Machine-learning estimates, not calculations

ML-estimated HSE06 predicts that the B_Hf-Lu_Hf complex in monoclinic HfO2 has a binding energy (positive if they attract) (Fermi level at the host's own trapped hole's level) of 1 eV.